At the ML-DFT-r2SCAN level, KNaCaNpF₈ [P1̄, No. 2] shows an electron effective mass m* of 38 m₀.
According to ML-r2SCAN+rVV10, BaNa3Fe2F18 [P-1] has an electron effective mass m* of 14.9 m₀.
According to ML-r2SCAN+U, Sc3CeO4F4 [Pmm2] has an electron effective mass m* of 4.9 m₀.
According to ML-DFT-r2SCAN, Sr₃Ca₃Sn₄B₁₂O₃₂ [Pmmm, No. 47] has an electron effective mass m* of 0.64 m₀.
At the ML-DFT-r2SCAN level, K₂Na₅SbAs₂Au₂ [Cm, No. 8] shows an electron effective mass m* of 0.28 m₀.
According to ML-r2SCAN+U, Mg3NiO4 [P4/mmm] has an electron effective mass m* of 3.9 m₀.
According to ML-DFT-r2SCAN, CaNaF₃ [Pnma, No. 62] has an electron effective mass m* of 0.58 m₀.
At the ML-DFT-r2SCAN level, Si₃H₄O₄ [P1̄, No. 2] shows an electron effective mass m* of 1.46 m₀.
According to ML-r2SCAN+rVV10, ZnTl₂SnO₆ [R3, No. 146] has an electron effective mass m* of 0.156 m₀.
According to ML-r2SCAN+U, Ti₅W₄O₁₂(PO₄)₇ [P1, No. 1] has an electron effective mass m* of 7.1 m₀.
At the ML-r2SCAN+rVV10 level, Cs2CuGaI6 [Imm2] shows an electron effective mass m* of 0.39 m₀.
At the ML-r2SCAN+U level, V(SO₄)₂ [P1, No. 1] shows an electron effective mass m* of 8.1 m₀.
According to ML-DFT-r2SCAN, WSnP₁₄ [Pnma, No. 62] has an electron effective mass m* of 1.13 m₀.
According to ML-r2SCAN+rVV10, W₂TeS₃ [Pm, No. 6] has an electron effective mass m* of 0.62 m₀.
At the ML-DFT-r2SCAN level, Ba₃Si₂TiO₉ [P3̄m1, No. 164] shows an electron effective mass m* of 1.62 m₀.
According to ML-DFT-r2SCAN, Rb₂BaNpO₅ [Immm, No. 71] has an electron effective mass m* of 3.6 m₀.
According to ML-DFT-r2SCAN, C₂₆H₁₈N₄ [P1̄, No. 2] has an electron effective mass m* of 4.4 m₀.
At the ML-r2SCAN+rVV10 level, LaIn₂AlS₆ [C2/c, No. 15] shows an electron effective mass m* of 0.78 m₀.
At the ML-DFT-r2SCAN level, K₂CaCuH₆ [I4/mmm, No. 139] shows an electron effective mass m* of 0.91 m₀.
At the ML-r2SCAN+U level, Ba₃Ni₂O₆ [P6̄2m, No. 189] shows an electron effective mass m* of 4.3 m₀.
At the ML-r2SCAN+rVV10 level, C26H30N2NiO4P2S4 [P-1] shows an electron effective mass m* of 12.0 m₀.
At the ML-r2SCAN+U level, Ni₄ZrGeO₈ [F4̄3m, No. 216] shows an electron effective mass m* of 0.42 m₀.
According to ML-r2SCAN+rVV10, without spin-orbit coupling, over all directions, Dy₂AlGaO₆ [Imm2, No. 44] has an electron effective mass m* of 0.46 m₀.
At the ML-DFT-r2SCAN level, Na₃SrMgP₄HO₁₄ [P1̄, No. 2] shows an electron effective mass m* of 0.51 m₀.
At the ML-DFT-r2SCAN level, Na3Li2Mg18Tl3Ag2S26 [Pc] shows an electron effective mass m* of 0.45 m₀.
According to ML-DFT-r2SCAN, BaPb(AsO₄)₂ [P3̄, No. 147] has an electron effective mass m* of 0.63 m₀.
According to ML-r2SCAN+rVV10, K₁₄RbNb₈Cl₃₅O₁₀ [P1, No. 1] has an electron effective mass m* of 16.9 m₀.
At the ML-r2SCAN+rVV10 level, Li₂TlSbBr₆ [R3̄, No. 148] shows an electron effective mass m* of 0.81 m₀.
According to ML-r2SCAN+rVV10, Fr2Ag2HfS4 [C222] has an electron effective mass m* of 0.38 m₀.
At the ML-DFT-r2SCAN level, RbYP4O12 [P21/c] shows an electron effective mass m* of 0.55 m₀.
At the ML-DFT-r2SCAN level, Rb₃LiRu₂O₈ [P3̄m1, No. 164] shows an electron effective mass m* of 12.3 m₀.
At the ML-DFT-r2SCAN level, Al₃H₄F₅ [C2/c, No. 15] shows an electron effective mass m* of 0.80 m₀.